Estimates from a network trained on simulations (not calculations):

Compound; Symmetry; Case; Method; Remark; Result
NaScF4; I41/a; -; ML-DFT-r2SCAN; -; widest gap in the phonon density of states 11 1/cm
tetragonal Rb₆In₃Ge₃Bi₂Sb₄; I-4m2, #119; -; ML-DFT-r2SCAN; -; Im ε_inter at ħω = 5 eV 5.69
orthorhombic Ca₂GeC₃; Immm, #71; -; ML-DFT-r2SCAN; -; reflectance at 550 nm 34.6 %
tetragonal Al₄C₂SeS; I-4, #82; substitutional Si impurity at the Al site; ML-DFT-HSE06; further charges may be stable; transition level ε(+1/0) measured down from the CBM 0.06 eV
trigonal strontium palladium platinum germanide (SrPdPt₂Ge₂); P-3m1, #164; -; ML-DFT-r2SCAN; -; unscreened free-electron (Drude) plasma energy 5.72 eV
triclinic Ca₂ZrRuSi₂O₁₀; P-1, #2; -; ML-DFT-r2SCAN; -; electronic polarizability 23.4 Å³ per formula unit
monoclinic barium calcium indium phosphide (Ba₂CaIn₂P₄); C2/m, #12; -; ML-r2SCAN+rVV10; -; c-axis hole effective mass 0.72 m_0
orthorhombic Ga₈GeO₁₄; Pmc2₁, #26; -; ML-r2SCAN shifted to the HSE06 gap; -; direct-transition absorption onset at α = 1 × 10⁴ cm⁻¹ 4.31 eV
Mo4Te3; Cccm; -; ML-DFT-r2SCAN; -; reflectance at 650 nm 47.7 %
orthorhombic GeH₃N₅; P2₁2₁2₁, #19; -; ML-r2SCAN+rVV10 shifted to the HSE06 gap; -; long-wavelength birefringence 0.094
tetragonal Th-Co-Zr compound Th₅Co₂Zr₂; I4, #79; -; ML-DFT-r2SCAN; -; largest atomic magnetic moment 0.40 μ_B
triclinic K₇NiIrW₃Cl₂₄; P-1, #2; -; ML-r2SCAN+U+rVV10 shifted to the HSE06 gap; -; ideal solar cell efficiency η (thickness L = 0.5 μm, direct absorption) 21.2 %
triclinic F₁₇H₂₁NO; P-1, #2; -; ML-r2SCAN + spin-orbit coupling; -; valence-band spin-splitting constant 0.0000 eV Å
LaAl; Cmcm; -; ML-DFT-r2SCAN; -; resistivity–mean free path product (ρλ) 44.4 ×10⁻¹⁶ Ω m²
tetragonal Zr-Ni-Bi compound Zr₄Ni₃Bi₈; P-4m2, #115; -; ML-r2SCAN+rVV10; -; lowest plasmon excitation energy 16.0 eV
RaGa2SnS8; P-1; -; ML-r2SCAN + spin-orbit coupling; -; r2SCAN Eg w/ SOC 1.63 eV